hexagonal RbNaHo$_{2}$O$_{4}$ [P$\bar{6}$m2, #187] | ML-r2SCAN | hydrostatic bulk modulus 90 GPa
Ni5Sn2BiAs9 [P4/mmm] | ML-r2SCAN | mean interband ε2 from 800 to 2500 nm 44.4
monoclinic Dy$_{2}$OS$_{2}$ [P2$_{1}$/c, #14] | ML-r2SCAN (remark: 4f levels left out) | gap slope with pressure -19 meV/GPa
tetragonal Ca$_{6}$Ge$_{10}$Mo$_{5}$Ir$_{9}$ [I$\bar{4}$m2, #119] | ML-r2SCAN | vibrational free energy (1000 K) -394 meV/atom
triclinic Ac$_{2}$La$_{4}$Co$_{3}$Pt$_{3}$ [P$\bar{1}$, #2] | ML-r2SCAN | lowest plasma frequency 1.69 eV
tetragonal SrRu$_{2}$Sb$_{2}$ [I4/mmm, #139] | ML-r2SCAN | longitudinal sound speed 4.34 km/s
tetragonal SrSb$_{2}$N [P4mm, #99] | ML-r²SCAN+rVV10 | reflectance (650 nm) 39.4 %
In2ThI6 [P21/c] | ML-r²SCAN and r²SCAN+rVV10 | ionic permittivity 8.9